Surrogate-model predictions

{"compound": "hexagonal TiB2(10-11) on a CrB-type TaB(010) substrate", "method": "surrogate r2SCAN+rVV10", "interface separation energy [J/m^2]": 4.89}
{"compound": "P2/c ScNbO4(010) on I4/mmm Ca2ZnN2(001)", "method": "surrogate r2SCAN+rVV10", "interface separation energy [J/m^2]": 1.5}
{"compound": "P63/mmc Ta3AlC2(0001) on P63mc AlN(0001)A", "method": "surrogate r2SCAN+rVV10", "remark": "this method failed a lab check: work of separation", "interface separation energy [J/m^2]": 4.37}
{"compound": "cubic TiN(100) on a cubic YPt3(100) substrate", "method": "surrogate r2SCAN+rVV10", "interface separation energy [J/m^2]": 3.06}
{"compound": "Fm-3m Al(111) on I41/amd Mo2N(001)", "method": "surrogate r2SCAN+rVV10", "interface separation energy [J/m^2]": 2.84}
{"compound": "P63mc KSnAs(10-10) on P4/nmm PrOBr(001)", "method": "surrogate r2SCAN+rVV10", "interface separation energy [J/m^2]": 0.29}
{"compound": "tetragonal SrGa4(101) on a rhombohedral As(0001) substrate", "method": "surrogate r2SCAN+rVV10", "interface separation energy [J/m^2]": 0.75}
{"compound": "tetragonal CoGa3(100) on a monoclinic SrBi2O4(100) substrate", "method": "surrogate r2SCAN+rVV10", "remark": "this method failed a lab check: work of separation", "interface separation energy [J/m^2]": 0.64}
{"compound": "fcc Ac(110) on a half-Heusler LiAlSi(110) substrate", "method": "surrogate r2SCAN+rVV10", "remark": "this method failed a lab check: work of separation", "interface separation energy [J/m^2]": 1.99}
{"compound": "Fm-3m Fe3Al(110) on Fd-3m Ge(100)", "method": "surrogate r2SCAN+rVV10", "remark": "this method failed a lab check: work of separation", "interface separation energy [J/m^2]": 2.65}
{"compound": "fcc Pt(100) on a tetragonal GeO2(100) substrate", "method": "surrogate r2SCAN+rVV10", "remark": "this method failed a lab check: work of separation", "interface separation energy [J/m^2]": 0.82}
{"compound": "orthorhombic Cr3C2(101) on an orthorhombic NiGe(101) substrate", "method": "surrogate r2SCAN+rVV10", "interface separation energy [J/m^2]": 3.5}